Estimated by a model fitted to DFT

baddeleyite-type HfO2, O on Hf's site next to W on Hf's site | estimated HSE06 (remark: shallow levels aren't counted) | CBM-referenced depth of ε(-3/-4): 1.06 eV
wurtzite AlN, nearest-neighbor pair of a Mn_i interstitial and a H interstitial | ML-estimated HSE06 (remark: shallow levels aren't counted) | +2/+1 transition level relative to the CBM (downward): 3.52 eV